Compound; Method; Interface energy [J/m2]
YSb deposited on ZnTe(001); ML-r2SCAN; -0.1
MoB deposited on c-BN(110); ML-r2SCAN; 4.4
PtPb4 deposited on AlP(110); ML-r2SCAN; 0.9
Ti2AlC deposited on CdS(10-10); ML-r2SCAN; -1.1
YSe deposited on Ga2AsSb(001); ML-r2SCAN; -0.1
Ta3B4 deposited on GaN(0001); ML-r2SCAN; 1.2
Nb3Pt deposited on CdTe(001); ML-r2SCAN; 0.9
YPt2 deposited on AlGaN2(0001); ML-r2SCAN; 1.1
Ru deposited on ZnO(0001); ML-r2SCAN; 2.6
ScB2 on O-terminated diamond(110); ML-r2SCAN; -3.7
Mo3Ga deposited on β-Ga2O3(-201); ML-r2SCAN; 1.6
W deposited on ZnS(110); ML-r2SCAN; 2.0